Surrogate-model predictions

1. TiNiSn(110) [F$\bar{4}$3m]/LiZnP(110) [F$\bar{4}$3m] stack: ML-estimated r2SCAN+rVV10 work of separation (WoS) 2.47 J/m^2